Approximate values from a learned model for known or invented materials (not first-principles results)

ML-DFT (r2SCAN) run on amorphous La59Zr33Si8 oxynitride with 50% N (remark: a learned potential made the glass) finished: dielectric constant κ (static) = 27.2
ML-DFT (r2SCAN) run on amorphous SiO2/HfO2 with an oxide layer of 75% Li and 25% Mg (remark: a learned potential made the glass; this method failed a lab check; the HfO2 is largely crystalline) finished: V_th shift = -0.750 V
ML-DFT (r2SCAN) run on Ag2In12UY (space group C2/m) finished: bulk modulus B = 56 GPa
ML-DFT (r2SCAN) run on amorphous Mo34B46Co16Lu4 (remark: a learned potential made the glass) finished: E_form = -0.14 eV atom⁻¹
ML-r2SCAN+rVV10 run on HfCl4 (space group P2_1/c) finished: bulk modulus B = 12.6 GPa
ML-DFT (r2SCAN) run on Be in Pd at 750 K finished: intergranular segregation free energy = -0.52 eV
ML-r2SCAN+rVV10 run on Zn4As2Se (space group P2/m) finished: E_f = -0.32 eV atom⁻¹
ML-r2SCAN+rVV10 run on amorphous Zr–Ga–Ti–O (21.8 at.% Zr, 11.3 at.% Ga, 2.1 at.% Ti and 64.8 at.% O) (remark: a learned potential made the glass) finished: density = 5.31 g/cm³
ML-hybrid DFT (HSE06) run on Ce6IBrO8 (space group Cmcm) finished: estimated bandgap = 2.37 eV
ML-DFT (r2SCAN) run on TlIn on amorphous Al2O3 (remark: a learned potential made the glass) finished: unrelaxed W_ad = 0.30 J m⁻²
ML-r2SCAN+rVV10 run on monoclinic niobium pentoxide (001) with a monoclinic Ba3P14(011) overlayer (remark: this method failed a lab check) finished: W_sep = 0.44 J m⁻²
ML-DFT (r2SCAN) run on largely disordered NiZr on zirconia (remark: a learned potential made the glass; this method failed a lab check) finished: EWF = 3.64 eV
ML-DFT (r2SCAN) run on ScGeO5Ga (space group P2_1/c) finished: estimated bandgap = 3.96 eV
ML-DFT (r2SCAN) run on Ba2O4 (space group C2/m), (20-1) slab finished: surface energy = 0.35 J m⁻²
ML-DFT (r2SCAN) run on CeZr2O6 (space group P21/c) finished: ε(0) = 28.7
an ML model of a dielectric-dependent hybrid+SOC run on LaScO3/YInO3 on LSAT(001) (remark: this method failed a lab check) finished: ΔE_c (second layer relative to the first layer) = -1.17 eV
ML-r2SCAN+rVV10 run on 1L germanium selenide contacted by niobium carbide (100) finished: work per unit area to rigidly separate the interface = 0.84 J m⁻²
ML-DFT (r2SCAN) run on SiGe(110)/BeCu interface finished: γ_int = 1.18 J m⁻²
ML-DFT (r2SCAN) run on PdGaSr4O4F5 (space group P1) finished: high-frequency dielectric constant = 3.30
ML-r2SCAN+rVV10 run on cubic rubidium calcium fluoride (100) with a cubic NdHg(110) overlayer (remark: this method failed a lab check) finished: W_sep = 0.88 J m⁻²
ML-r2SCAN+rVV10 run on amorphous Hf80Si12Sn8 oxide (remark: a learned potential made the glass) finished: density = 8.37 g/cm³
ML-hybrid DFT (HSE06) run on VLaCaH3S3 (space group Amm2) finished: estimated bandgap = 1.83 eV
ML-r2SCAN+rVV10 run on amorphous Zn–Ga–W–O (29.3 at.% Zn, 10.9 at.% Ga, 3.5 at.% W and 56.2 at.% O) (remark: a learned potential made the glass) finished: Young modulus = 88 GPa
ML-DFT (r2SCAN) run on Fr9Sm3Si12O32F2 (space group P-1) finished: effective mass (holes) = 20.0 mₑ